Estimates, from a fitted model

# ML-estimated band gap [eV]; ML-estimated room-temperature thermal conductivity [W/m·K]
Sr2InSbS5 | 2.33 0.91
CoZr<sub>3</sub>EuCa<sub>3</sub>O<sub>12</sub> | 2.84 2.05
DySc<sub>3</sub>B<sub>4</sub>O<sub>12</sub> [R32] | 6.13 6.2
TaCrS4 | 0.76 5.4
CrSn3N5 | 1.32 14.2
BiI<sub>0.17</sub>Br<sub>0.83</sub> | 0.26 0.58
Cs<sub>0.9</sub>K<sub>0.1</sub>PbAgO<sub>3</sub>F [P-6m2] | 1.75 1.01
Na<sub>0.1</sub>K<sub>0.9</sub>EuBr<sub>3</sub> | 3.00 0.78
Y<sub>3</sub>Al<sub>0.5</sub>Fe<sub>4.5</sub>O<sub>12</sub> [Ia-3d] | 2.17 5.6
Fe<sub>2.7</sub>Ca<sub>0.3</sub>RuO<sub>7</sub> | 1.12 5.1
Al<sub>3</sub>Sb<sub>2</sub>P<sub>3</sub>S<sub>15</sub> | 2.65 1.52
Sn<sub>0.96</sub>Na<sub>0.04</sub>S | 1.20 1.19
Cd<sub>0.78</sub>Hg<sub>0.22</sub>Se | 0.96 1.61
HgSmCsTe<sub>3</sub> | 1.69 0.51
TlLiS | 1.79 1.03
TiIO [Pmmn] | 1.77 2.94
CsPb2Cl3.67Br1.33 | 4.18 0.325
K1.701Sr0.998Ce0.001P0.3O4 | 3.65 1.01
Si<sub>3</sub>Cs<sub>4</sub>SbTe<sub>7</sub> | 1.44 0.463
Pt<sub>4</sub>Zn<sub>8</sub>Er<sub>16</sub>Ba<sub>17</sub>Se<sub>57</sub> | 1.74 0.68
ITeTl | 1.45 0.438
Tl4CrAgSe4 | 0.72 0.340
CsAu0.3Cu0.7I3 | 1.01 0.481
MgGeO<sub>2</sub> | 3.38 5.8